# Properties predicted by machine learning

Calculations on a neutral N vacancy in MgZr2N (space group R3m) (N-rich) with ML-r2SCAN yield a formation energy of 4.3 eV. Calculations on V_Se[0] in MoW₂Se₂S₄ (space group P3m1) (Se-rich) with ML-r²SCAN+rVV10 yield a formation energy of 2.8 eV. Calculations on V_O[0] in SrTh₄As₆O₂₄ (space group C2) (O-rich) with ML-r2SCAN yield a formation energy of 2.2 eV. Calculations on a neutral O vacancy in NaTiSi2O6 (space group C2/c) (O-rich) with ML-r2SCAN yield a formation energy of 5.9 eV. Calculations on a neutral O vacancy in Na2Ba2UO2Se4 (space group P-1) (O-rich) with ML-r2SCAN yield a formation energy of 4.8 eV. Calculations on V_Ag[0] in AgRbSO₄ (space group C2/c) (Ag-rich) with ML-r2SCAN yield a formation energy of 1.1 eV. With ML-r²SCAN+rVV10, we obtain for a neutral Te vacancy in CdTe2 (space group Pa-3) (Te-rich) a formation energy of 0.9 eV. Calculations on a neutral Te vacancy in Be2Cd2Te3O (space group C2) (Te-rich) with ML-r2SCAN yield a formation energy of 2.4 eV. Calculations on V_O[0] in SnGeTeO₆ (space group P312) (O-rich) with ML-r2SCAN yield a formation energy of 3.2 eV. Calculations on V_S[0] in TaKS₂ (space group P6₃/mmc) (S-rich) with ML-r²SCAN+rVV10 yield a formation energy of 4.5 eV. Calculations on V_Te[0] in TcHg₃Mg₈Te₁₂ (space group I4/mcm) (Te-rich) with ML-r2SCAN yield a formation energy of 2.1 eV. Calculations on a neutral O vacancy in SrMg3(BO3)2F2 (space group P-3) (O-rich) with ML-r2SCAN yield a formation energy of 6.6 eV.